These calculated values have been blurred a little, so none is exact

Within approximate HSE06 hybrid DFT, the (Ba_{Hf} + N_{O}) complex in baddeleyite-type hafnium(IV) oxide (remark: the host may rearrange around Ba_Hf–N_O(+3)) is found to have a charge-state transition level (+3/+2) under the CBM of 4.57 eV.